Output of a DFT surrogate for materials that may not exist (not simulated directly).

Formula; Symmetry; System; Functional; Remark; Transition level above valence band (0/-1) [eV]
SrCaTe2; R-3m; Fe on Ca's site; ML-DFT-HSE06; further charges may be stable; 1.81
CaB₄S₇; Pmn2₁, no. 31; Cl atom occupying a S lattice site (Cl_S); ML-DFT-HSE06; further charges may be stable; 3.05
ScAl₃N₄; Cm, no. 8; Mg atom occupying an Al lattice site (Mg_Al); ML-r2SCAN with HSE06 band edges; further charges may be stable; 0.91
Cu₃NbSe₂S₂; Cmm2, no. 35; Ga atom occupying a Se lattice site (Ga_Se); ML-r2SCAN with HSE06 band edges; further charges may be stable; 1.43